# ML estimates for possibly hypothetical materials

[ML-r2SCAN+rVV10 with HSE06 band edges] cubic BaSrAuSb (space group F-43m, cubic), germanium incorporated on the strontium sublattice (Ge_{Sr}) (remark: further charges may be stable): ε(0/1−) − Ev = 0.67 eV
[ML-r²SCAN] Li impurity in HCP Co at T = 750 K: free energy of grain boundary segregation = -0.19 eV
[ML-r²SCAN] Gd3Si5 on InAlP2(001): energy per unit interface area = -0.23 J/m^2
[ML-r2SCAN+rVV10] amorphous 44.6ZrO2·41.1HfO2·14.3La2O3 (remark: a learned potential made the glass): energy of formation from the elements = -3.74 eV per atom
[ML-r2SCAN+rVV10] LaRu2(111) [Fd-3m]/BP(110) [F-43m] (remark: this method failed a lab check): work of separation (WoS) = 2.18 J/m^2
[ML-r2SCAN+rVV10 with HSE06 band edges] cubic Rb2AlIn3Sb6 (space group P-43m, cubic), magnesium incorporated on the indium sublattice (Mg_{In}) (remark: further charges may be stable): ε(0/1−) − Ev = 0.03 eV
[ML-HSE] amorphous Al0.64Si0.36O0.985N0.463 (remark: a learned potential made the glass): predicted bandgap energy with band tails included = 4.28 eV
[ML-r2SCAN+rVV10] Na2CeMgS4 (space group P2/m): incompressibility = 48.6 GPa
[ML-HSE06, on the structure from r2SCAN+D4] monoclinic Ba2Ni6SnB6Se12 (space group Pc, monoclinic): electronic contribution to the relative permittivity at the HSE06 level = 9.5
[ML-r2SCAN+rVV10] HfGeAs homobilayer (remark: this method failed a lab check): reversible work of separation per unit interface area = 0.430 J/m^2
[ML-r2SCAN+U and HSE06] orthorhombic Hf2TiO5 (space group Cmcm, orthorhombic): ε(0) = 14.0
[ML-r²SCAN] antiperovskite La3SnC: average linear thermal expansion coefficient at 300 K = 8.3 10⁻⁶/K
[ML-r²SCAN] monoclinic LiMgGaS3(31-1) (space group Cm, monoclinic): surface energy = 0.58 J/m^2
[ML-r2SCAN+rVV10] amorphous Nb79La21 oxide (remark: a learned potential made the glass): Young's modulus (Y) = 70 GPa
[ML-r2SCAN+rVV10] tetragonal AgGaCl4 (space group P-42c, tetragonal): effective mass of holes = 5.2 m0
[ML-r2SCAN+rVV10] K3NaSc2Br10 (space group Fddd): effective mass of holes = 3.8 m0
[ML-r²SCAN] tetragonal Ta2Pt9V (space group P4/mmm, tetragonal): heat of formation = -0.65 eV per atom
[ML-r2SCAN+rVV10] triclinic C16H16BClFeO3 (space group P-1, triclinic): incompressibility = 11.4 GPa
[ML-r²SCAN] rhombohedral ZrRb2TeO6 (space group R3m, rhombohedral): effective mass of holes = 2.78 m0
[ML-r²SCAN] a-HfO2/Ni3Mg interface (remark: a learned potential made the glass; this method failed a lab check): eWF = 3.75 eV
[ML-r²SCAN] Nb3Te/ZnS(001) interface: energy per unit interface area = 0.32 J/m^2
[ML-r2SCAN+rVV10] amorphous Hf66Mg34 oxynitride with 50% N (remark: a learned potential made the glass): energy of formation from the elements = -2.49 eV per atom
[ML-r²SCAN] monoclinic Sr3Zn2Ag4 (space group C2/m, monoclinic): Drude plasma energy ħΩ_p = 4.55 eV
[ML-r2SCAN+rVV10] Sn(100) coating on Al-terminated AlB2(0001) (remark: this method failed a lab check): interfacial cleavage energy = 1.17 J/m^2
[ML-r2SCAN with HSE06 band edges] La6WO12 (space group R-3), Hf on La's site (remark: further charges may be stable): ε(1+/0) − Ev = 3.55 eV
[ML-r²SCAN] SiBCP (space group R3m): ε(0) = 9.9
[ML-r2SCAN+rVV10] MgB2Se6 homobilayer (remark: this method failed a lab check): reversible work of separation per unit interface area = 0.264 J/m^2
[ML-r²SCAN] Cr4RuAs (space group F-43m): incompressibility = 214 GPa
[ML-r²SCAN] ScNi2Ga/Si(100) interface: energy per unit interface area = 0.00 J/m^2
[ML-r2SCAN+rVV10 with HSE06 band edges] Au(110)/1L WSSe (Se side down) contact (remark: this method failed a lab check): n-type Schottky barrier height = 0.90 eV
[ML-r2SCAN with hybrid band edges] a-Sr0.6Si0.4O1.4/GaSb interface (remark: a learned potential made the glass; this method failed a lab check): electron barrier from the semiconductor into the insulator = 2.48 eV
[ML-r²SCAN] a-ZrO2/YTa interface (remark: a learned potential made the glass; this method failed a lab check): eWF = 3.57 eV